Rough figures, taken from calculations and perturbed at random

Compound & Space group & System & Theory & Remark & Result \\
\hline
rutile TiO2 & P4_2/mnm, No. 136 & oxygen–titanium divacancy & approximate HSE06 hybrid DFT & sensitive to the host's soft mode & binding energy (positive if they attract) (v_O(+2) + v_Ti(-4) → v_O–v_Ti(-2)) 0.55 eV \\
polar orthorhombic HfO2 & Pca2_1, No. 29 & zirconium substitutional on hafnium adjacent to a hafnium vacancy & approximate HSE06 hybrid DFT & Zr_Hf–v_Hf(0) has rearranged away from the named sites; the host may rearrange around Zr_Hf–v_Hf(0); the host may rearrange around Zr_Hf–v_Hf(-1); Zr_Hf–v_Hf can rearrange into a lower defect & transition level above valence band (0/-1) 1.32 eV \\
HfSiO4 & I4_1/amd, No. 141 & aluminum substitutional on silicon adjacent to an oxygen vacancy & approximate HSE06 hybrid DFT & - & transition level above valence band (0/-1) 4.15 eV \\
GaAs & F-43m & Zr migration by the interstitial mechanism, zinc-blende, charge +1, unpaired electrons: 3 & approximate r2SCAN meta-GGA & If the spin changes on the way, to 1 unpaired electrons, the barrier in r2SCAN could be as low as 1.26 eV & migration barrier (in all three dimensions) 1.56 eV \\
ordered Hf0.5Zr0.5O2 & Pc, No. 7 & carbon substitutional on oxygen adjacent to a titanium substitutional on hafnium, alloy with ordered site occupancy & approximate HSE06 hybrid DFT & some electrons of C_O–Ti_Hf(-3) may be the host's own & transition level above valence band (-2/-3) 4.94 eV \\
alpha-quartz SiO2 & P3_221, No. 154 & phosphorus substitutional on silicon adjacent to a sulfur substitutional on oxygen & approximate HSE06 hybrid DFT & - & transition level below conduction band (+2/+1) 7.79 eV \\
wurtzite GaN & P63mc & Al on Ga's site next to Ca on Ga's site & approximate HSE06 hybrid DFT & - & binding energy (positive if they attract) (between neutral defects) -0.32 eV \\
2H-WSe2 & P6_3/mmc, No. 194 & rhenium substitutional on tungsten adjacent to a tungsten vacancy & approximate HSE06 hybrid DFT & - & transition level above valence band (-1/-2) 0.74 eV \\
zinc-blende AlAs & F-43m & O on As's site next to a vacancy of Al & approximate HSE06 hybrid DFT & v_Al can rearrange into a lower defect & binding energy (positive if they attract) (Fermi level at mid-gap) 2.37 eV \\
3C-SiC & - & phosphorus substitutional on silicon adjacent to a carbon vacancy & approximate HSE06 hybrid DFT & - & binding energy (positive if they attract) (P_Si(+1) + v_C(0) → P_Si–v_C(+1)) 0.88 eV \\
beta-Ga2O3 & C2/m & Si on Ga's site next to interstitial O & approximate HSE06 hybrid DFT & - & binding energy (positive if they attract) (Fermi level at the conduction band's bottom) 1.15 eV \\
Si3N4 & P63/m & C migration by the vacancy mechanism, β-phase, on N's site, paired with a vacancy of N, charge 0 & approximate r2SCAN meta-GGA & In r2SCAN a form with the empty site further from the guest, or the host further rearranged, lies up to 0.4 eV below the lowest compact form; The program warned of excitonic_instability at the lowest form or on the highest hop, so an electronic state may not be the lowest; At the highest saddle the closed shell isn't the lowest electronic state & migration barrier (at least along [0 0 1]) 4.96 eV \\